Wherever a method is named below, the value is a machine-learned estimate of what it would give, not a calculation or measurement. Some random noise has been added.

If ML-estimated r2SCAN is used for the BaGe6/Si(001) interface with Sb on the Si sublattice (remark: an idealized interface), the resulting dopant segregation energy (best interface site relative to the semiconductor interior, negative if the interface is preferred) is -1.9 eV.
For an extra Cu atom between lattice sites at the Si(110) face beneath a layer of Mo (bcc) (remark: an idealized interface), ML-estimated r2SCAN gives the segregation energy (negative when the best interface site is more stable than a site inside the semiconductor) as -1.9 eV.
Property: segregation energy (final minus initial energy as the dopant leaves the semiconductor interior for the best interface site); system: a single Cl interstitial at the boundary between Ge(001) and a film of amorphous Al0.8Y0.2O1.5 (remark: an idealized interface; a learned potential made the glass); ML-estimated r2SCAN value: -4.06 eV.
ML-estimated r2SCAN segregation energy per dopant atom for an extra Pt atom between lattice sites sitting between the NbGe2 film and the Si(001) surface (remark: an idealized interface): about -2.3 eV.
As for the Tl/Ge(111) heterointerface hosting the B_i defect (remark: an idealized interface), the best-site segregation energy with ML-estimated r2SCAN comes out at about -2.03 eV.
ML-estimated r2SCAN minimum segregation energy (interface minus semiconductor interior, at the most favourable site) for one S atom in an interstitial position at the boundary between Si(110) and a film of V3Pd (remark: an idealized interface): -2.5 eV.
The table lists the ML-estimated r2SCAN dopant segregation energy (positive if the dopant prefers the semiconductor interior to every interface site) for the Cu_i defect where ZrMo2 meets Si(111) (remark: an idealized interface) as -0.8 eV.
ML-estimated r2SCAN puts the segregation energy (negative when the best interface site is more stable than a site inside the semiconductor) for an interstitial Cr atom at the interface of Si(001) with an overlayer of AuCu3 (remark: an idealized interface) at about -1.3 eV.
Checked the ML-estimated r2SCAN segregation energy (final minus initial energy as the dopant leaves the semiconductor interior for the best interface site) for a single Cu interstitial at the buried interface of Re-covered Si(001) (remark: an idealized interface) and got -2.1 eV.
If ML-estimated r2SCAN is used for the Bi_Ge substitutional defect placed at the PtGe2 (CaCl2 type)-on-Ge(111) interface (remark: an idealized interface), the resulting interface segregation energy (lowest-energy interface site minus semiconductor bulk site) is about -1.4 eV.
The value we adopt for the ML-estimated r2SCAN dopant segregation energy (positive if the dopant prefers the semiconductor interior to every interface site) of substitutional B on the Si site at the boundary between Si(110) and a film of SrGe (relaxed from COD 2311053) (remark: an idealized interface) is about -0.3 eV.
The entry for substitutional S at the Y5Ge3/Ge(111) interface (remark: an idealized interface) records the ML-estimated r2SCAN segregation energy per atom (most stable interface position minus a position inside the semiconductor) as -4.1 eV.
In ML-estimated r2SCAN, the best-site segregation energy (interface minus semiconductor interior) associated with a single Cl interstitial at the buried interface of W-covered Ge(001) (remark: an idealized interface) is -3.43 eV.
Applied to one C atom in place of a host Si atom where V3Sn meets Si(110) (remark: an idealized interface), ML-estimated r2SCAN gives the interfacial dopant segregation energy as about -1.7 eV.
Note that the ML-estimated r2SCAN interfacial segregation energy for the Li interstitial at the buried interface of HfIr3-covered Si(001) (remark: an idealized interface) is -1.1 eV.
The ML-estimated r2SCAN segregation energy (dopant energy at the best interface site minus that inside the semiconductor) for an extra Pt atom between lattice sites sitting between the PdGa5 film and the Si(001) surface (remark: an idealized interface) is -2.9 eV.
Question: For a single C atom replacing Ge at the junction of Sr and Ge(001) (remark: an idealized interface), what is the energy of segregation (dopant at the optimal interface site minus dopant in the semiconductor) in ML-estimated r2SCAN? Answer: -0.6 eV.
